According to ML-DFT (r2SCAN), Ti₄InFe₅SbN₃ (Pmmm) has an ε″ (interband, 1 eV) of 34.5.

At the ML-r²SCAN+rVV10 level, PtSc₂Te₆ (P3̄1m) shows a predicted E_gap with SO coupling of 0.00 eV.

At the ML-r²SCAN+rVV10 level, CaAlO(AsO₄) (C2/c) shows an energy separation between the two highest valence bands of 0.207 eV.

At the ML-r²SCAN+rVV10 level, SrHfAs (P4/nmm) shows an ε2 at 633 nm of 7.6.

At the ML-r²SCAN+rVV10 level, AuSbS₃ (P1̄) shows a predicted E_gap with SO coupling of 0.71 eV.

At the ML-r²SCAN+rVV10 shifted to the HSE06 gap level, Ba₂Sr₂LaLuIn₂Se₁₀ (P1̄) shows a direct absorption onset at α = 10 μm⁻¹ of 3.37 eV.

At the ML-DFT (r2SCAN) level, Sr₃Al₃SiGeSbO₁₄ (I4̄) shows an energy of cohesion of 5.81 eV atom⁻¹.

At the ML-DFT (r2SCAN) level, Ta₃Zn₂Ga (P4/mmm) shows a width of the photon-energy range with hyperbolic dispersion of 0.000 eV.

At the ML-r²SCAN+U+rVV10 and HSE06 level, MnSb₂Se₂O₄F₁₂ (P1̄) shows a sub-bandgap reflectance of 0.0419.

According to ML-DFT (r2SCAN), Pa₂NbCu₆Mo₃ (P4/mmm) has a F_vib(100 K) of 23.2 meV/atom.

At the ML-DFT (r2SCAN) level, NaLi₂TlCd₄Co₂Se₈ (P3̄m1) shows a maximum local magnetic moment of 2.24 μB.

At the ML-r²SCAN+rVV10 level, the Cmce Ba₅Sb₄ (100)/R3̄m RbHoSe₂ (0001) interface shows an interface dipole of 2.33 eV.